Approximate values: calculated results with some random noise added.

The Schottky barrier to the conduction band for the interface between Rh and ZnTe(110) (remark: this method failed a lab check: a barrier's change between two contacts on one III–V crystal; this method failed a lab check: a barrier's change between two nitrides or other such compounds on Si or Ge), according to approximate r²SCAN with HSE06 band edges, is about 1.46 eV.
The approximate r²SCAN with hybrid band edges data give the conduction band lineup (Sc0.9La0.1O1.5 measured from GaN) for amorphous Sc0.9La0.1O1.5 on GaN (remark: a learned potential made the glass; this method failed a lab check: barrier for electrons) as 1.9 eV.
Method: approximate r²SCAN+rVV10 with HSE06 band edges; property: Schottky barrier to the conduction band; structure: the SiC(10−10) (4H structure)–Sn(100) interface; value: 1.5 eV.
Approximate r²SCAN with hybrid band edges puts the conduction band lineup (Mg2Pr2O5 measured from GaN) for amorphous Mg2Pr2O5 on GaN (remark: a learned potential made the glass; this method failed a lab check: barrier for electrons; 4f levels left out) at 1.5 eV.
Question: For YIr on SiGe(001) (remark: this method failed its lab check), what is the Schottky barrier to the conduction band in approximate r²SCAN with HSE06 band edges? Answer: about 0.4 eV.
Evaluating the Schottky barrier to the conduction band for I-43d Y2C3(110) on Pnma PbBi2S4(001) (remark: this method failed a lab check: a barrier's change between two metals on one substrate) with approximate r²SCAN+rVV10 with HSE06 band edges gives -0.31 eV.
The table lists the approximate r²SCAN with hybrid band edges conduction band lineup (Si0.8Ca0.2O1.8 measured from 4H-SiC) for an amorphous Si0.8Ca0.2O1.8/4H-SiC gate stack (remark: a learned potential made the glass; this method failed a lab check: barrier for electrons) as about 2.34 eV.
The Schottky barrier to the conduction band obtained with approximate r²SCAN with HSE06 band edges for TiAl on AlSb(110) (remark: this method failed a lab check: a barrier's change between two contacts on one III–V crystal; this method failed a lab check: a barrier's change between two nitrides or other such compounds on Si or Ge) is about 1.1 eV.
Using approximate r²SCAN+rVV10 with HSE06 band edges, we find that the Schottky barrier to the conduction band for the LaInO3(001) (orthorhombic perovskite type)–Sc(0001) interface (remark: the interface didn't stay intact) is 0.6 eV.
Our approximate r²SCAN+rVV10 with HSE06 band edges estimate of the Schottky barrier to the conduction band for a film of SrPd5(10-10) on InGaP2(001) [zincblende (100)] (remark: this method failed a lab check: a barrier's change between two metals on one substrate) is 0.59 eV.
System: a film of WSi2(101) on BiS2(10-1) (remark: this method failed a lab check: a barrier's change between two metals on one substrate); functional: approximate r²SCAN+rVV10 with HSE06 band edges; Schottky barrier to the conduction band: 0.50 eV.
